These notes report only estimates from a machine-learned model of what the named methods would give, not calculations or measurements. Some random noise has been added.

Property: interfacial segregation energy (energy at the preferred interface site, taking the semiconductor interior as zero); system: an extra W atom between lattice sites at the buried interface of TaSi2 (CrSi2 type)-covered Ge(111) (remark: an idealized interface); estimated r2SCAN value: -4.2 eV.
The segregation energy (energy change on moving the dopant from inside the semiconductor to its most stable interface site) that estimated r2SCAN assigns to one B atom in place of a host Si atom in the interfacial region of amorphous Al0.7Ca0.3O1.35/SiGe3(001) (remark: an idealized interface; a learned potential made the glass) is about -0.61 eV.
Within estimated r2SCAN, the segregation energy for the Ga/Si(001) heterointerface hosting the Ru interstitial (remark: an idealized interface) comes to about -1.7 eV.
Next is the Mn interstitial at the interface of Zr2Si on SiGe(001) (remark: an idealized interface), where estimated r2SCAN puts the segregation energy (negative when the best interface site is more stable than a site inside the semiconductor) at -1.6 eV.
For reference, the estimated r2SCAN solute segregation energy (energy with the dopant at its preferred interface site less that with it in the semiconductor) for Hf on Si(110) with an extra Cu atom between lattice sites at the interface (remark: an idealized interface) is -2.06 eV.
The estimated r2SCAN data give the interface segregation energy (lowest-energy interface site minus semiconductor bulk site) for the Lu5Si3 (relaxed from COD 7222809)/Ge(001) heterointerface hosting interstitial Mo (remark: an idealized interface) as about -3.1 eV.
The estimated r2SCAN functional places the interface segregation energy (referenced to the dopant inside the semiconductor, negative if the best interface site attracts it) for N substituting for Si sitting between the CaSi film and the SiGe(001) surface (remark: an idealized interface) at -1.6 eV.
Entry for interstitial Al at the interface between Yb (fcc) and Si(110) (remark: an idealized interface): estimated r2SCAN segregation energy (final minus initial energy as the dopant leaves the semiconductor interior for the best interface site) = -2.73 eV.
